Rough figures, taken from calculations and perturbed at random.

In the approximate HSE06 description of a hafnium–vacancy defect pair (Hf_Al–Vac_O) in alpha-Al2O3 (R-3c, rhombohedral), the binding energy (positive if they attract) (Hf_Al(0) + v_O(0) → Hf_Al–v_O(0)) is about 1.30 eV.
In the case of ZrSeS on PtTeSe, the electron barrier from the lower sheet into the upper from approximate r2SCAN+rVV10 with HSE06 band edges is -0.4 eV.
Here the hole barrier from the lower sheet into the upper for a bilayer with In2Se3-tet on top of MgPSe3 (remark: this method failed a lab check: barrier for holes) is given by approximate r2SCAN+rVV10 with HSE06 band edges as about -1.4 eV.
[approximate r2SCAN] The activation energy of diffusion for diffusion of the Al_Au-Vac_Au complex in Au is about 0.74 eV.
At the approximate HSE06 level, the metastable transition level above valence band (+5/+4) for C on O's site next to Y on Hf's site in HfO2 (Pca21) (remark: the host may rearrange around C_O–Y_Hf(+5); C_O–Y_Hf(+5) may not be converged) is 3.18 eV.
If approximate r2SCAN is used for the W host with I solute at T = 700 K, the resulting free energy of segregation to grain boundaries is -2.5 eV.
Within the approximate r2SCAN+rVV10 with HSE06 band edges approximation, the electron barrier for ZrRu(100) on top of tetragonal GeO2(100) (remark: this method failed a lab check: a barrier's change between two metals on one substrate) takes the value about 0.10 eV.
With exchange and correlation described by approximate HSE06, the binding energy (positive if they attract) (between neutral defects) for a fluorine–potassium defect pair (F_O–K_Sn) in alpha-SnO (P4/nmm, tetragonal) is 1.47 eV.
What does approximate r2SCAN give for the metastable transition level above valence band (+4/+3) of a tin–nitrogen defect pair (Sn_Hf–N_i) in baddeleyite-type HfO2? -0.93 eV.
The predicted binding energy (positive if they attract) (F_O(-1) + v_O(0) → F_O–v_O(-1)) for a fluorine–vacancy defect pair (F_O–Vac_O) in theta-Al2O3, using approximate PBE0, is about 0.9 eV.
The table lists the approximate r2SCAN transition level above valence band (+1/0) for an aluminum–nitrogen defect pair (Al_Ga–N_i) in GaN (gallium nitride) as about 1.1 eV.
The approximate r2SCAN+rVV10 with HSE06 band edges number for the hole barrier from the lower sheet into the upper of a bilayer with MoxW1−xSe2 (x = 0.75) on top of PtSe2 (remark: this method failed a lab check: barrier for holes) is about -0.58 eV.
If approximate PBE0 is used for a germanium–tin defect pair (Ge_Si–Sn_Si) in alpha-quartz SiO2 (remark: the host may rearrange around Ge_Si–Sn_Si(-2); a lower state of Ge_Si–Sn_Si(-2) may be missing), the resulting binding energy (positive if they attract) (Ge_Si(-1) + Sn_Si(-1) → Ge_Si–Sn_Si(-2)) is about 0.57 eV.
For the metastable transition level below conduction band (+1/0) for Y on La's site next to interstitial O in hexagonal La2O3 (P-3m1), the approximate HSE06 value is 4.4 eV.
As for C on O's site next to La on Zr's site in HfZrO4 (Pc, an ordered alloy) (remark: the host may rearrange around C_O–La_Zr(+3); the host may rearrange around C_O(+4)), the binding energy (positive if they attract) (Fermi level at mid-gap) with approximate HSE06 comes out at 0.6 eV.
The approximate r2SCAN with HSE06 band edges functional places the electron barrier for the ZrCr2–GaN(10-10) interface (remark: this method failed its lab check) at 0.8 eV.
